# Estimates from a network trained on simulations (not first-principles results)

Q: What does ML-r²SCAN+D4 give for the (10-12) facet of Sc2NbS6 [P-31m, trigonal]?
A: The workfunction is 6.2 eV.

Q: What does ML-r2SCAN give for the (010) facet of Cu2HgGeTeS3 [Cm, monoclinic]?
A: The r²SCAN ΔE_ads(O) is 1.4 eV.

Task: estimate the ML-r²SCAN+U result for Ba2MoVO6 [R-3m, rhombohedral].
Answer: electron effective mass m* 2.6 m_0

Task: estimate the ML-HSE06+SOC result for a Ga0.1875In0.8125As/AlSb0.875As0.125 heterostructure, coherently strained to (110)-oriented InAs (remark: this method failed a lab check).
Answer: CBO (second layer − the first layer) 1.4 eV

Task: estimate the ML-HSE06 result for the point defect Ge(Sn) in SnGe4S6 [F-43m, cubic] (remark: further charges may be stable).
Answer: transition level ε(0/-) measured from the VBM 1.8 eV

Q: What does ML-r²SCAN+rVV10 with HSE06 band edges give for monolayer h-BN on Bi(0001) (remark: this method failed a lab check)?
A: The n-type Schottky barrier is 2.8 eV.

Task: estimate the ML-RPBE result for the (20-21) facet of Mn3Al4Co2Si6 [P63/mmc, hexagonal].
Answer: RPBE adsorption energy of CH3 0.4 eV

Q: What does ML-HSE06+D3 give for InLiS2 [R3m, rhombohedral] (remark: without LO-TO splitting)?
A: The top zone-centre optical mode is 389 cm⁻¹.

Task: estimate the ML-r²SCAN+rVV10 on a learned potential's paths result for zirconium vacancy hopping in Sr9Zr4Pb3O20 [P4/mnc, tetragonal] (ion charge: 1, path: the easiest).
Answer: E_mig 2.7 eV

Task: estimate the ML-r²SCAN+rVV10 result for the (001) facet of BiMo3Te3 [Imma, orthorhombic].
Answer: workfunction 4.5 eV

Task: estimate the ML-r2SCAN result for a single Si ↔ Ni site swap in NiSi [P213, cubic] (charge: 0).
Answer: E_f (close antisite pair) 1.8 eV

Task: estimate the ML-r²SCAN+rVV10 result for a single Ti ↔ Te site swap in LiTi3Te6 [P-31m, trigonal] (charge: 0).
Answer: E_f (close antisite pair) 4.5 eV

Task: estimate the ML-r²SCAN+rVV10 result for a single S ↔ Se site swap in MoSeS [P-6m2, hexagonal] (charge: 0).
Answer: E_f (close antisite pair) -0.2 eV

Q: What does ML-PBEsol give for the (001) facet of HfNiGe [I4/mmm, tetragonal]?
A: The surface energy γ is 1.9 J/m².

Task: estimate the ML-r2SCAN result for Er(SeO3)Cl [P2/m, monoclinic].
Answer: bulk modulus B_0 46 GPa

Task: estimate the ML-r2SCAN result for La in Ni at 600 K.
Answer: grain boundary segregation free energy -2.2 eV